Machine-learning estimates, not calculations

Task: estimate the surrogate r2SCAN+rVV10 result for Pbam Y4C5(100) on P-31m InSiTe3(0001) (remark: this method failed a lab check: work of separation).
Answer: work of separation 1.16 J/m²

Task: estimate the surrogate r2SCAN+rVV10 result for the ZrRu(100)/Ir(111) interface.
Answer: work of separation 5.42 J/m²

Task: estimate the surrogate r2SCAN+rVV10 result for the CaCN2(01-12)/Sr2TiO4(001) interface.
Answer: work of separation 0.55 J/m²

Q: What does surrogate r2SCAN+rVV10 give for the LuNbO4(010)/CdP2(010) interface?
A: The work of separation is 0.47 J/m².

Task: estimate the surrogate r2SCAN+rVV10 result for the AlSb(110)/MgRh2O4(110) interface.
Answer: work of separation 2.39 J/m²

Q: What does surrogate r2SCAN+rVV10 give for I4/mmm WSi2(001) on Fm-3m Ir(111)?
A: The work of separation is 4.89 J/m².

Task: estimate the surrogate r2SCAN+rVV10 result for Pm-3m Ni3Si(111) on P-31c Ti6O(0001).
Answer: work of separation 5.27 J/m²

Q: What does surrogate r2SCAN+rVV10 give for Fm-3m ScSe(100) on Pm-3m LuMg(111)?
A: The work of separation is 1.22 J/m².